Machine-learned estimates follow: all values approximate what the named method would give, and none is a calculation or measurement. Some random noise has been added.

The ML-r2SCAN result for the solute segregation energy (energy with the dopant at its preferred interface site less that with it in the semiconductor) of an extra Zr atom between lattice sites at the boundary between Si(100) and a film of Yb (remark: an idealized interface) is -0.3 eV.
Within the ML-HSE06 approximation, the binding energy (positive if they attract) (between neutral defects) for a defect pair of a substitutional Sb impurity at the Se site and a substitutional Mn impurity at the Zn site in zinc blende ZnSe (#216) takes the value about 3.1 eV.
Turning to the In_Si–S_i center in diamond cubic Si, the ML-HSE06 pair binding energy (neutral defects, positive = bound) amounts to 0.44 eV.
What does ML-HSE06 give for the pairing energy for neutral pair from neutral constituents (isolated defects minus complex) of a sodium-for-aluminum substitution paired with a hydrogen interstitial in alpha-aluminum(III) oxide (No. 167)? 6.5 eV.
ML-HSE06 | the Ta interstitial trapped by a vacant site bordered by one Zn in substitutional positions in Si (elemental silicon) (remark: all defects neutral) | interstitial-to-cluster binding energy | about 2.8 eV
The solute segregation energy (energy with the dopant at its preferred interface site less that with it in the semiconductor) that ML-r2SCAN assigns to one Co atom in an interstitial position sitting between the Al film and the Ge(111) surface (remark: an idealized interface) is about -2.9 eV.
As for Na at an interstitial site next to Ru at an interstitial site in GaSb, the binding energy of the complex (positive means attraction) for neutral defects with ML-HSE06 comes out at about 1.2 eV.
The predicted stepwise interstitial binding energy for interstitial Ni added to a vacancy decorated with three In on adjacent substitutional sites in silicon-I (remark: all defects neutral), using ML-HSE06, is about 1.4 eV.
For reference, the ML-r2SCAN+rVV10 separation energy per unit area (after relaxation, impurity kept on the side that minimizes the energy) for baddeleyite-structured ZrO₂(1̄11) coated with Cu(001), with H impurities at 5.6e14 cm⁻² at the boundary (remark: this method failed a lab check: a work of adhesion's change between two substrates) is about 1.1 J m⁻².
In the ML-HSE06 description of an added Li atom on top of the layer and a single Fe adatom in adjacent positions in the monolayer MoTe₂ lattice, the binding energy (neutral pair relative to its separate neutral parts, positive if bound) is 1.1 eV.
The entry for the defect in diamond-cubic Ge (Fd-3m) made by adding one Mo atom in an interstitial position to the dopant-decorated vacancy P4V records the ML-HSE06 interstitial detachment energy (cost of moving the added interstitial far from the cluster, all species neutral) as 3.42 eV.
The entry for the interface between TiN(001) and Ti-terminated Ti₃AlC₂(0001) containing S at a dose of 1.1e15 cm^-2 (remark: not checked against measurements) records the ML-r2SCAN relaxed work of separation as 1.00 J m⁻².
In the ML-HSE06 description of the complex formed by Br substituting for As and interstitial Sc in B3 aluminum arsenide, the binding energy Eb for neutral pair from neutral constituents (energy released on pairing) is about 0.17 eV.
